A machine-learned model estimated all of the following values to approximate the stated functional; they are not calculations or measurements. Some random noise has been added.

Evaluating the interstitial trapping energy (energy before capture minus energy after, neutral charge states throughout) for the boron interstitial attached to a cluster of three N substituted next to a vacancy in Si-I with surrogate HSE06 gives about 2.9 eV.
Method: surrogate HSE06; property: neutral complex binding energy; structure: the bromine-on-S substitution directly beside the chlorine-on-S substitution in monolayer MoS2; value: 0.9 eV.
Checked the surrogate r2SCAN segregation energy (final minus initial energy as the dopant leaves the semiconductor interior for the best interface site) for an interstitial sulfur atom located at the Ge (110)/W boundary (remark: an idealized interface) and got -4.1 eV.
With the surrogate HSE06 functional, the sequential binding energy (energy with which the preformed neutral cluster holds one further neutral interstitial) for a vacancy whose nearest neighbours include three Sb in diamond cubic silicon (Fd-3m) after capturing vanadium at an interstitial site works out to 2.11 eV.
Entry for the Pd (001)/W-terminated W2B (001) boundary decorated with 4.9 atoms of magnesium per square nanometre (remark: not checked against measurements): surrogate r2SCAN relaxed work of separation (cost per unit area of detaching the film, with the impurity on the more favourable face) = 4.2 J/m².
